Read every value below as a machine-learned estimate of what the stated method would give, not as a calculation or measurement. Some random noise has been added.

Note that the ML-predicted HSE06 binding energy for cuprite Cu2O with Nb occupying one Cu site sitting right next to Mg on the Cu sublattice (remark: all defects neutral) is about 1.5 eV.
The ML-predicted HSE06 value of the pair dissociation energy (energy needed to split the neutral pair into isolated neutral defects) for one Pt atom in an interstitial position with substitutional O on the P site as its nearest neighbour in zinc-blende GaP is about 1.1 eV.
In ML-predicted r2SCAN, the interfacial dopant segregation energy associated with C substituting for Ge in the interfacial region of Ir2Si/Ge(110) (remark: an idealized interface) is -0.96 eV.
Estimated work of adhesion (energy per area to part the interface into relaxed surfaces, leaving the impurity where the energy is lower) for the Fe(110)/Sn-ended 211 MAX-type Zr2SnC(0001) interface after the addition of 2/3 ML of O (remark: not checked against measurements) (ML-predicted r2SCAN): 0.23 J/m2.
Method: ML-predicted HSE06; property: complex binding energy (sum of the two neutral formation energies minus that of the neutral pair); structure: a single Ti interstitial next to an extra C atom between lattice sites in rock-salt MgO; value: 6.4 eV.
For an interstitial Zr atom held at a dopant-vacancy complex of composition SV in Ge, the neutral-interstitial binding energy at the ML-predicted HSE06 level of theory is 3.5 eV.
Evaluating the neutral complex binding energy for a pair of adjacent defects in SiGe, ordered as zinc blende (the real alloy is random) comprising a vacant Ge site and substitutional Ni on the Ge site with ML-predicted HSE06 gives -0.2 eV.
Result for one Mn atom in an interstitial position at the interface of ScSi (CrB type) on Si(111) (remark: an idealized interface), ML-predicted r2SCAN level, interface segregation energy: -1.9 eV.
The ML-predicted r2SCAN value of the segregation energy per atom (most stable interface position minus a position inside the semiconductor) for substitutional Al at the interface of Ge(111) with an overlayer of ZrSi2 (remark: an idealized interface) is about -0.5 eV.
The energy of segregation (dopant at the optimal interface site minus dopant in the semiconductor) that ML-predicted r2SCAN assigns to one Al atom in place of a host Si atom at the boundary between Si(110) and a film of Ir (remark: an idealized interface) is -1.45 eV.
In the case of the W interstitial and Co substituting for In on neighbouring sites in bixbyite In2O3, the pair dissociation energy (energy needed to split the neutral pair into isolated neutral defects) from ML-predicted HSE06 is 3.2 eV.
The ML-predicted HSE06 data give the binding energy (cost of moving the two defects far apart, all species neutral) for InP (F-43m) containing Bi substituting for In and Se occupying one P site as nearest neighbours as 0.8 eV.
With the ML-predicted r2SCAN functional, the bulk-to-interface transfer energy (dopant energy at the best interface site minus that in the semiconductor) for the Na interstitial at the interface between TiSi2 and Ge(111) (remark: an idealized interface) works out to about -1.15 eV.
